Machine-learning estimates, not calculations

| crystal | theory | remark | work of separation [J/m²] |
|---|---|---|---|
| trigonal Sb2Te(0001) on cubic CoSi2(110) | estimated r2SCAN+rVV10 | - | 1.26 |
| F-43m ScAuSn(110) on C2/m Ga2O3(100) | estimated r2SCAN+rVV10 | - | 0.87 |
| Fm-3m ZrO2(110) on F-43m YNiSb(110) | estimated r2SCAN+rVV10 | - | 2.03 |
| bct In(110) on cubic BeSe(100) | estimated r2SCAN+rVV10 | this method failed a lab check: work of separation | 0.55 |
| cubic CoAl(110) on hexagonal InGaO3(0001) | estimated r2SCAN+rVV10 | this method failed a lab check: work of separation | 2.19 |
| Pm-3n V3Sb(110) on P-31m Li2ZrF6(10-10) | estimated r2SCAN+rVV10 | this method failed a lab check: work of separation | 0.86 |
| tetragonal WB(112) on face-centered cubic Au(100) | estimated r2SCAN+rVV10 | - | 2.75 |
| hexagonal Ti(0001) on TaN(10-10) [P-62m] | estimated r2SCAN+rVV10 | - | 6.48 |
| body-centered tetragonal Pa(110) on α-CaF2(111) | estimated r2SCAN+rVV10 | this method failed a lab check: work of separation | 0.83 |
| Cmc21 MoP2(010) on R-3c Cr2O3(10-11) | estimated r2SCAN+rVV10 | this method failed a lab check: work of separation | 1.46 |
| Fm-3m LuS(100) on P-62m Pt2Ge(11-21) | estimated r2SCAN+rVV10 | - | 2.8 |
| tetragonal Ta2Se(001) on hexagonal Ta2AlC(0001) | estimated r2SCAN+rVV10 | - | 1.85 |
| cubic Ti2C(110) on cubic BaSnO3(110) | estimated r2SCAN+rVV10 | this method failed a lab check: work of separation | 4.31 |
| I41/amd GdVO4(100) on I41/amd TbVO4(100) | estimated r2SCAN+rVV10 | - | 1.54 |
| MAX-phase V2GaC(0001) on hexagonal TiSe(10-10) | estimated r2SCAN+rVV10 | - | 3.11 |
| P42/mnm Bi2MgO6(100) on P2/c ScNbO4(010) | estimated r2SCAN+rVV10 | - | 1 |
| hexagonal Nb5N6(10-10) on cubic ZrB12(100) | estimated r2SCAN+rVV10 | - | 4.01 |
| Pm-3m NiAl(110) on P-62m TaN(10-11) | estimated r2SCAN+rVV10 | - | 2.67 |
| cubic YP(100) on cubic TiIr3(110) | estimated r2SCAN+rVV10 | - | 3.26 |
| cubic TiRu(111) on orthorhombic Y4C5(110) | estimated r2SCAN+rVV10 | - | 3.1 |
| body-centered cubic Ta(110) on trigonal SrSb2O6(10-12) | estimated r2SCAN+rVV10 | this method failed a lab check: work of separation | 3.18 |
| hexagonal LiPd(10-10) on orthorhombic KCuO2(110) | estimated r2SCAN+rVV10 | this method failed a lab check: work of separation | 1.28 |
| orthorhombic CrB(010) on orthorhombic OsP2(010) | estimated r2SCAN+rVV10 | this method failed a lab check: work of separation | 3.8 |
| TiAl(101) on N-ended Ta2N(0001) (ε-Fe2N structure) | estimated r2SCAN+rVV10 | this method has passed no lab check, and failed one on pairs that react | 3.73 |
| hexagonal PtSb(10-11) on hexagonal SrPd5(11-21) | estimated r2SCAN+rVV10 | - | 2.59 |
| hexagonal ZrNi3(0001) on rhombohedral Te4O9(0001) | estimated r2SCAN+rVV10 | this method failed a lab check: work of separation | 2.42 |
| monoclinic TiO(20-1) on body-centered cubic Nb(100) | estimated r2SCAN+rVV10 | - | 2.92 |
| I4/mmm In(101) on Fm-3m PbS(100) | estimated r2SCAN+rVV10 | this method failed a lab check: work of separation | 0.62 |
| tetragonal NbP(101) on P-Ti3AlC(110) | estimated r2SCAN+rVV10 | - | 4.65 |
| rhombohedral Bi3Se4(0001) on matlockite-type BaHBr(001) | estimated r2SCAN+rVV10 | this method failed a lab check: work of separation | 0.21 |
| cubic CdS(110) on cubic SrS(100) | estimated r2SCAN+rVV10 | - | 0.45 |
| hexagonal InGaO3(11-20) on half-Heusler LiAlSi(100) | estimated r2SCAN+rVV10 | - | 2.9 |